Estimates for ideal, clean interfaces

Q: What does estimated r2SCAN+rVV10 give for P63/m Nb3S4(10-10)/Pm-3m NbRh3(110)?
A: The ideal work of separation is 2.5 J m⁻².

Q: What does estimated r2SCAN+rVV10 give for Fm-3m LaH2(110)/P63/mmc Zr(0001)?
A: The ideal work of separation is 1.8 J m⁻².